Surrogate-model predictions:

Formula, Space group, Case, Method, Remark, Result
monoclinic ordered AgBiTe0.5Se1.5, "C2, #5", Te monovacancy (V_Te), ML-HSE06, further charges may be stable, ε(0/-) − Ev 0.59 eV
K dissolved in Co at 700 K, -, -, ML-r2SCAN, -, ΔG_seg at grain boundaries -1.86 eV
monoclinic NaNO3 (sodium nitrate), "P21/m, #11", "(100) surface, from the bulk band edges", ML-r2SCAN, -, ionization energy 6.99 eV
hexagonal PdGdGe, "P-62m, #189", "neutral Ge monovacancy (V_Ge), Ge-rich", ML-r2SCAN, -, energy of formation 2.16 eV